Surrogate-model predictions

At the surrogate r²SCAN+rVV10 level, silver aluminum selenide (101) with an indium phosphide (110) overlayer shows a work of separation (WoS) of 0.54 J m⁻².

According to surrogate r²SCAN+rVV10, strontium stannate (010) with a zirconium silicon selenide (001) overlayer (remark: this method failed a lab check: work of separation) has a work of separation (WoS) of 0.45 J m⁻².